Predictions of a model fitted to DFT:

Formula  Symmetry  Functional  ΔE<sub>f</sub> [eV atom⁻¹]
LuTe  P6<sub>3</sub>/mmc  ML-r2SCAN+rVV10  -1.32